AlRbAs$_2$S$_5$ in P1
functional: ML-r2SCAN
valence-band hole effective mass: 2.2 m_e

C$_8$H$_2$F$_3$NO$_4$Pb in P3$_1$
functional: ML-r²SCAN+rVV10
valence-band hole effective mass: 6 m_e

mercuric fluoride in P4$_2$/mnm
functional: ML-r²SCAN+rVV10, averaged at 300 K
average hole effective mass: 1.9 m_e

NaPdMo$_2$O$_8$ in P$\bar{1}$
functional: ML-r2SCAN
valence-band hole effective mass: 4 m_e

Ta$_4$Zr$_3$Ba$_8$O$_{24}$ in P$\bar{3}$m1
functional: ML-r2SCAN
valence-band hole effective mass: 3.2 m_e

Ta$_3$NaO$_8$ in Ibam
functional: ML-r2SCAN
valence-band hole effective mass: 2.3 m_e

C20H16N2O8 in P-1
functional: ML-r²SCAN+rVV10
valence-band hole effective mass: 9 m_e

ScLa$_2$KTe$_5$ in P$\bar{4}$2$_1$m
functional: ML-r²SCAN+rVV10
valence-band hole effective mass: 0.6 m_e

CrNbTeI$_5$ in Cmc2$_1$
functional: ML-r²SCAN+rVV10
valence-band hole effective mass: 3 m_e

TiZnSiO$_5$ in Cc
functional: ML-r2SCAN
valence-band hole effective mass: 3 m_e

VBaRbSe$_4$ in P222$_1$
functional: ML-r2SCAN
valence-band hole effective mass: 1.1 m_e

NiCdMoF6 in P42nm
functional: ML-r²SCAN+U
valence-band hole effective mass: 12 m_e

C6H6BrClKNO3S in P21/c
functional: ML-r²SCAN+rVV10
valence-band hole effective mass: 10 m_e

MgPbSe$_2$ in R$\bar{3}$m
functional: ML-r²SCAN+rVV10
valence-band hole effective mass: 0.3 m_e

NbTiInO$_6$ in P$\bar{6}$m2
functional: ML-r2SCAN
valence-band hole effective mass: 2.4 m_e

NaSbSeS in R3m
functional: ML-r2SCAN
valence-band hole effective mass: 0.8 m_e

Li$_{10}$H$_6$N$_4$O$_4$S$_2$ in P2$_1$/c
functional: ML-r²SCAN+rVV10
valence-band hole effective mass: 5 m_e

antimony phosphate in P2$_1$/c
functional: ML-r2SCAN
valence-band hole effective mass: 2.1 m_e

C6H15ClN3NaO3 in P31c
functional: ML-r²SCAN+rVV10
valence-band hole effective mass: 13 m_e

Bi$_6$PbTe$_{10}$ in R$\bar{3}$m
functional: ML-r²SCAN+rVV10
valence-band hole effective mass: 0.30 m_e

SnNpHgCl$_6$ in P312
functional: ML-r²SCAN+rVV10
valence-band hole effective mass: 1.7 m_e

Er$_2$Li$_2$GeBr$_{10}$ in P2/c
functional: ML-r²SCAN+rVV10
valence-band hole effective mass: 2.9 m_e

ThCa$_{26}$N$_{27}$Se$_9$ in P$\bar{6}$m2, carriers: holes
functional: ML-HSE06 with spin-orbit coupling where it matters, averaged at 300 K, over all directions
avg. m$_h$* at the HSE06 level: 1.8 m_e

Np$_2$CaK$_3$O$_9$ in P3m1
functional: ML-r²SCAN+rVV10, averaged at 300 K
average hole effective mass: 17 m_e

HfW2O8 in P213
functional: ML-r2SCAN
valence-band hole effective mass: 8 m_e

Te$_{11}$H$_{10}$Cl$_2$O$_2$ in P2$_1$
functional: ML-r²SCAN+rVV10
valence-band hole effective mass: 1.7 m_e

MnNi$_9$O$_{10}$ in C2/m
functional: ML-r2SCAN
valence-band hole effective mass: 3 m_e

Ti2WO4(PO4)2 in P-1
functional: ML-r2SCAN
valence-band hole effective mass: 7 m_e

Si$_7$O$_4$N$_6$ in Cmc2$_1$
functional: ML-r2SCAN
valence-band hole effective mass: 1.5 m_e

C18H17N3O in P21
functional: ML-r²SCAN+rVV10
valence-band hole effective mass: 10 m_e

RbGeBr$_2$Cl in P4/mmm
functional: ML-r²SCAN+rVV10
valence-band hole effective mass: 0.12 m_e

ZrGe$_7$F$_{32}$ in I$\bar{4}$3m
functional: ML-r2SCAN
valence-band hole effective mass: 29 m_e